Surrogate-model predictions

surrogate r2SCAN+rVV10 run on P4/mbm Mo3B2(100) on P-6m2 WC(11-20) finished: work of separation (WoS) = 5.2 J m-2
surrogate r2SCAN+rVV10 run on CoSi₂(110) on top of SrO(100) (remark: this method failed a lab check: work of separation) finished: work of separation (WoS) = 0.77 J m-2
surrogate r2SCAN+rVV10 run on Ga(010) deposited on YSi(111) (remark: this method has passed no lab check, and failed one on pairs that react) finished: interfacial cleavage energy = 1.76 J m-2
surrogate r2SCAN+rVV10 run on Nb₅B₆(010) on top of ScB₂(0001) finished: work of separation (WoS) = 5.81 J m-2
surrogate r2SCAN+rVV10 run on YPt₂(111) on top of ZrB₁₂(111) finished: work of separation (WoS) = 4.75 J m-2
surrogate r2SCAN+rVV10 run on P63/mmc Ta2AlC(0001) on I4/mcm Hf2Ge(211) finished: work of separation (WoS) = 4.61 J m-2
surrogate r2SCAN+rVV10 run on Ba₂CaWO₆(110) on top of ZnRh₂O₄(100) finished: work of separation (WoS) = 2.2 J m-2
surrogate r2SCAN+rVV10 run on InTe(111) on top of NbC(100) finished: work of separation (WoS) = 0.92 J m-2
surrogate r2SCAN+rVV10 run on I4/mmm Pa(110) on Fm-3m Be2C(111) (remark: this method failed a lab check: work of separation) finished: work of separation (WoS) = 2.5 J m-2
surrogate r2SCAN+rVV10 run on Ti(0001) deposited on HfSi(210) (remark: this method has passed no lab check, and failed one on pairs that react) finished: interfacial cleavage energy = 3.85 J m-2
surrogate r2SCAN+rVV10 run on CsAu(110) on top of SrS₂(112) finished: work of separation (WoS) = 0.77 J m-2
surrogate r2SCAN+rVV10 run on CuAu₃(100) on top of YGa₂(10-11) finished: work of separation (WoS) = 2.77 J m-2
surrogate r2SCAN+rVV10 run on cubic GaN(110) on top of CdF₂(110) finished: work of separation (WoS) = 1.57 J m-2
surrogate r2SCAN+rVV10 run on CdGeAs₂(110) on top of Li₂AgSb(110) finished: work of separation (WoS) = 0.91 J m-2
surrogate r2SCAN+rVV10 run on LaB₆(111) on top of WN(10-12) finished: work of separation (WoS) = 2.95 J m-2
surrogate r2SCAN+rVV10 run on LaMg₃(111) on top of AlGaN₂(110) [wurtzite (10-10)] (remark: this method failed a lab check: work of separation) finished: work of separation (WoS) = 2.39 J m-2
surrogate r2SCAN+rVV10 run on Nb(110) on top of KCl(100) (remark: this method failed a lab check: work of separation) finished: work of separation (WoS) = 0.37 J m-2
surrogate r2SCAN+rVV10 run on TiSi₂(001) (Fddd) on top of hexagonal CdSe(10-10) (remark: this method failed a lab check: work of separation) finished: work of separation (WoS) = 1.06 J m-2
surrogate r2SCAN+rVV10 run on cubic C(111) on top of WS₂(0001) finished: work of separation (WoS) = 0.6 J m-2
surrogate r2SCAN+rVV10 run on Fm-3m NbC(100) on P63/mmc MnBi(10-10) finished: work of separation (WoS) = 0.71 J m-2
surrogate r2SCAN+rVV10 run on P21/c Co2Al9(101) on I-42m Cu2CdSiTe4(103) (remark: this method failed a lab check: work of separation) finished: work of separation (WoS) = 1.34 J m-2
surrogate r2SCAN+rVV10 run on P-6m2 MoP(10-10) on Pmn21 Cu3PSe4(110) (remark: this method failed a lab check: work of separation) finished: work of separation (WoS) = 0.87 J m-2
surrogate r2SCAN+rVV10 run on TaN(10-11) (P-6m2) on top of SrZn₂P₂(10-11) (remark: this method failed a lab check: work of separation) finished: work of separation (WoS) = 2.34 J m-2
surrogate r2SCAN+rVV10 run on Au(111) on BeO(10−10) (wurtzite structure) (remark: this method failed a lab check: a work of adhesion's change between two substrates) finished: interfacial cleavage energy = 0.58 J m-2
surrogate r2SCAN+rVV10 run on Mo₂N(100) on top of WSi₂(101) finished: work of separation (WoS) = 3.19 J m-2
surrogate r2SCAN+rVV10 run on TiAl(110) on top of LuPd(110) finished: work of separation (WoS) = 2.45 J m-2
surrogate r2SCAN+rVV10 run on Al3Sc(111) on Al2O3(100) (β-gallia structure) (remark: this method failed a lab check: a work of adhesion's change between two substrates) finished: interfacial cleavage energy = 0.45 J m-2
surrogate r2SCAN+rVV10 run on TiO₂(101) (I4₁/amd) on top of InNbO₄(110) finished: work of separation (WoS) = 1.19 J m-2
surrogate r2SCAN+rVV10 run on Cd(0001) deposited on TiC(110) (remark: this method has passed no lab check, and failed one on pairs that react) finished: interfacial cleavage energy = 2.13 J m-2
surrogate r2SCAN+rVV10 run on HoS(100) on top of NaCl(110) (remark: this method failed a lab check: work of separation) finished: work of separation (WoS) = 0.57 J m-2
surrogate r2SCAN+rVV10 run on K(110) deposited on Li₃PO₄(010) (remark: this method failed a lab check: a work of adhesion's change between two substrates) finished: interfacial cleavage energy = 0.37 J m-2
surrogate r2SCAN+rVV10 run on YSe(100) on top of Fe₃Si(110) finished: work of separation (WoS) = 1.71 J m-2